Rough figures, taken from calculations and perturbed at random

We ran approximate DFT-HSE06 on the V_Hf-Ti_Hf associate in HfSiO₄ (space group I4₁/amd, tetragonal) (remark: the host may rearrange around Ti_Hf–v_Hf(+2); the host may rearrange around Ti_Hf–v_Hf(+1)) and found that its transition level ε(2+/+) measured from the VBM is 0.56 eV. We ran approximate DFT-HSE06 on C on Si's site in β-Si3N4 (space group P63/m) and found that its transition level ε(0/2-) measured from the VBM is 4.21 eV. We ran approximate DFT-HSE06 on the Zn_Ga-C_As associate in CuAu-I ordered In₀.₅Ga₀.₅As (chemically ordered alloy) (remark: at or just beyond a band edge in HSE06) and found that its transition level ε(-/2-) measured from the VBM is -0.29 eV. We ran approximate DFT-HSE06 on the V_N-Be_B associate in BN (space group F4̄3m, cubic) and found that its transition level ε(0/-) measured from the VBM is 5.51 eV.